Rough figures, taken from calculations and perturbed at random

| formula | system | method | result |
|---|---|---|---|
| rock-salt MgO | single O vacancy as a nearest neighbour of the Sc-on-Mg substitution | approximate HSE06 | binding energy in the neutral charge state 0.35 eV |
| silicon | nearest-neighbour pair of F at an interstitial site and one Zn atom in place of a host Si atom | approximate HSE06 | Fermi-level-dependent binding energy at mid-gap 1.61 eV |